Surrogate-model predictions

Within ML-predicted r2SCAN+rVV10, LaRu2(111)/gadolinium orthogallate (110) (remark: this method failed a lab check: work of separation) is found to have an ideal work of separation of 2.49 J/m2.